# Predictions of a model fitted to DFT (not simulated directly)

Within ML-r²SCAN, triclinic V6Ga2Al intermetallic (P-1, No. 2) is found to have a resistivity × MFP, worst axis of 27.7 ×10⁻¹⁶ Ω m². Within ML-r²SCAN, orthorhombic Fe5Cu6Au intermetallic (Immm, No. 71) is found to have a resistivity × MFP, worst axis of 13.2 ×10⁻¹⁶ Ω m². Sc6MgCo2 (Immm) was studied in ML-r²SCAN, where its resistivity × MFP, worst axis equals 40.9 ×10⁻¹⁶ Ω m². rhombohedral GaAu3Zn3 intermetallic (R-3, No. 148) was studied in ML-r²SCAN, where its resistivity × MFP, worst axis equals 18.5 ×10⁻¹⁶ Ω m². Within ML-r²SCAN, monoclinic CaY2Ni4Si2 (calcium yttrium nickel silicide) (C2/m, No. 12) is found to have a resistivity × MFP, worst axis of 40.6 ×10⁻¹⁶ Ω m². Within ML-r²SCAN, monoclinic CFSc3Se (P21/m, No. 11) is found to have a resistivity × MFP, worst axis of 76 ×10⁻¹⁶ Ω m². Within ML-r²SCAN, orthorhombic Ni12Al5As (nickel aluminum arsenide) (Immm, No. 71) is found to have a resistivity × MFP, worst axis of 22.0 ×10⁻¹⁶ Ω m². BaBi3Ni (Pmn21) was studied in ML-r²SCAN+rVV10, where its resistivity × MFP, worst axis equals 28.2 ×10⁻¹⁶ Ω m². rhombohedral Fe3Co4Zn intermetallic (R-3m, No. 166) was studied in ML-r²SCAN, where its resistivity × MFP, worst axis equals 13.4 ×10⁻¹⁶ Ω m². Within ML-r²SCAN+rVV10, tetragonal Ba2Sc2Mg2P (barium scandium magnesium phosphide) (I4/mmm, No. 139) is found to have a resistivity × MFP, worst axis of 62 ×10⁻¹⁶ Ω m². Within ML-r²SCAN, LaRuIrGa2 (P4/nmm) is found to have a resistivity × MFP, worst axis of 41.0 ×10⁻¹⁶ Ω m². Within ML-r²SCAN, tetragonal SnCaAl5Si2 (tin calcium aluminum silicide) (P4/mmm, No. 123) is found to have a resistivity × MFP, worst axis of 23.0 ×10⁻¹⁶ Ω m². Within ML-r²SCAN, orthorhombic LiY4AlSi2 (lithium yttrium aluminum silicide) (Pmm2, No. 25) is found to have a resistivity × MFP, worst axis of 75 ×10⁻¹⁶ Ω m². Within ML-r²SCAN, monoclinic TiAg6Ga6 intermetallic (P21/c, No. 14) is found to have a resistivity × MFP, worst axis of 25.8 ×10⁻¹⁶ Ω m². Nb6Ca7 (R-3m) was studied in ML-r²SCAN, where its resistivity × MFP, worst axis equals 52 ×10⁻¹⁶ Ω m². Within ML-r²SCAN+rVV10, tetragonal Co2CaCdN (cobalt calcium cadmium nitride) (P4/mmm, No. 123) is found to have a resistivity × MFP, worst axis of 33.6 ×10⁻¹⁶ Ω m². PCa (P-6m2) was studied in ML-r²SCAN, where its resistivity × MFP, worst axis equals 228 ×10⁻¹⁶ Ω m². hexagonal Mg12Pd2Pt intermetallic (P-6m2, No. 187) was studied in ML-r²SCAN, where its resistivity × MFP, worst axis equals 13.7 ×10⁻¹⁶ Ω m². orthorhombic PtV2Se6 (platinum vanadium selenide) (Pbcn, No. 60) was studied in ML-r²SCAN+rVV10, where its resistivity × MFP, worst axis equals 235 ×10⁻¹⁶ Ω m². monoclinic Er5S7 (erbium sulfide) (C2/m, No. 12) was studied in ML-r²SCAN+rVV10, where its resistivity × MFP, worst axis equals 309 ×10⁻¹⁶ Ω m². orthorhombic Ca5Ni17Ga8 intermetallic (Amm2, No. 38) was studied in ML-r²SCAN, where its resistivity × MFP, worst axis equals 31.6 ×10⁻¹⁶ Ω m². orthorhombic Zr3Ir2Ag3 intermetallic (Immm, No. 71) was studied in ML-r²SCAN, where its resistivity × MFP, worst axis equals 30.7 ×10⁻¹⁶ Ω m². monoclinic Sc2Rh2Pd3Al intermetallic (Cm, No. 8) was studied in ML-r²SCAN, where its resistivity × MFP, worst axis equals 21.9 ×10⁻¹⁶ Ω m². rhombohedral MgCu2Al2 intermetallic (R-3m, No. 166) was studied in ML-r²SCAN, where its resistivity × MFP, worst axis equals 15.1 ×10⁻¹⁶ Ω m².